At the ML-r²SCAN and HSE06 level, BaCoC3 (space group C2/m, monoclinic) shows an ionic permittivity of 7.9.
At the ML-r2SCAN meta-GGA level, Y2(SeO4)3 (space group R-3c, rhombohedral) shows an ionic permittivity of 3.42.
At the ML-r²SCAN+U and HSE06 level, BaVF5 (space group C2/c) shows an ionic permittivity of 4.25.
According to ML-r2SCAN meta-GGA, Ti4Ge3PdW4O24 (space group F-43m) has an ionic permittivity of 24.9.
According to ML-r2SCAN meta-GGA, La2Pd2S7 (space group Fd-3m, cubic) has an ionic permittivity of 8.0.
According to ML-r2SCAN meta-GGA, SrGa2Si2O8 (space group P21/m) has an ionic permittivity of 4.25.
According to ML-r²SCAN and r²SCAN+rVV10, TbCu3S3 (space group R-3) has an ionic permittivity of 5.8.
According to ML-r²SCAN and r²SCAN+rVV10, NaAcSe2 (space group R-3m, rhombohedral) has an ionic permittivity of 7.9.